Formula & Symmetry & Case & Method & Remark & Result \\
\hline
Ca4Bi2O(001) on a BaCu2Se2(001) substrate & - & - & ML-r2SCAN+rVV10 with HSE06 band edges & - & barrier height for holes going from the film to the substrate 0.84 eV \\
(0001)-oriented La2CrRh3 surface & P63/mmc & - & an ML model of the study of adsorption in HSE06 (starting from r2SCAN's structures) & - & S adsorption energy (HSE06) -3.02 eV \\
ScB3S6 & P21/c & - & ML-r2SCAN & - & estimated electronic band gap 1.86 eV \\
aluminum(001)/TiSi-terminated pentatitanium trisilicide (10−11) stack & - & - & ML-r2SCAN+rVV10 & this method failed a lab check & W_sep 2.72 J/m^2 \\
ordered Sr3Ta0.6Nb0.4 & R-3m & - & ML-r2SCAN & - & resistivity ρ at 300 K 83 uOhm cm \\
film of crystalline Hf3NbC4 on a-HfO2, with 4.5 O/nm² at the interface & - & - & ML-r2SCAN & a learned potential made the glass; this method failed a lab check & EWF 3.60 eV \\
KSn2As2 & R3m & - & ML-r2SCAN+rVV10 & - & elastic shear modulus 16.8 GPa \\
yttrium fluorosulfide (10-10) on a MgAl2Se4(0001) substrate & - & - & ML-r2SCAN+rVV10 with HSE06 band edges & - & barrier height for holes going from the film to the substrate -1.81 eV \\
ZnCd2GaS4 & I-42m & neutral sulfur monovacancy (VS), S-rich limit & ML-r2SCAN+rVV10 & - & formation energy E_f 2.38 eV \\
NaCuF3 & C2/c & - & ML-HSE06 & - & electronic dielectric constant 2.17 \\
C3H6ClN3O4 & Cmc21 & - & ML-r2SCAN+rVV10 & - & effective mass of electrons 5.2 m₀ \\
Nd2Zr3N3 & P21/c & - & ML-r2SCAN, quasi-harmonic to first order & - & mean linear thermal expansion coefficient at 300 K from r2SCAN 6.8 ×10⁻⁶ K⁻¹ \\
BaLa2CrNi6Mo4 & F-43m & - & ML-r2SCAN & - & bulk elastic modulus 116 GPa \\
LiCe2Os3 & C2/m & - & ML-r2SCAN & - & resistivity ρ at 300 K 100 uOhm cm \\
LaAl0.75Sc0.25O3/Sr0.5Pb0.5SnO3 on Sr0.5Pb0.5Sn0.75Ti0.25O3(001) & - & - & an ML model of a dielectric-dependent hybrid+SOC & this method failed a lab check & barrier height for holes going from the first layer to the second layer -0.39 eV \\
K6IBr3Cl2 & C2/m & - & ML-r2SCAN+rVV10 & - & ΔE_f -2.04 eV/atom \\
yttrium in copper at 400 K & - & - & ML-r2SCAN & - & grain boundary segregation free energy -1.47 eV \\
NiMnSb(100)/aluminum antimonide (100) interface, coincidence cell 2 & - & - & ML-r2SCAN+rVV10 with HSE06 band edges & this method failed a lab check & φ_Bn 1.11 eV \\
Pm-3m TlBr(110) on C2/m MnPS3(001), fit 2 & - & - & ML-r2SCAN+rVV10 with HSE06 band edges & - & barrier height for holes going from the film to the substrate 1.04 eV \\
anti-bixbyite Mg3P2 & - & germanium on the phosphorus site (GeP) & ML-HSE06 & further charges may be stable & (0/1-) level relative to the valence band maximum 1.02 eV \\
Pm-3m MgAg(100) on Fm-3m NaF(100) & - & - & ML-r2SCAN+rVV10 & this method failed a lab check & W_sep 0.37 J/m^2 \\
Lu9TaMnSi4C3 & Pnma & - & ML-r2SCAN & - & direction-averaged coefficient of linear thermal expansion (CLTE) at 300 K 8.3 ×10⁻⁶ K⁻¹ \\
Al0.1875Ga0.8125As0.0625P0.9375/Al0.3125Ga0.6875As0.25P0.75 on Ge(001) & - & - & ML-HSE06+SOC & this method failed a lab check & barrier height for holes going from the first layer to the second layer 0.01 eV \\
YInI & P-3m1 & - & ML-r2SCAN+rVV10 & - & estimated electronic band gap 0.00 eV \\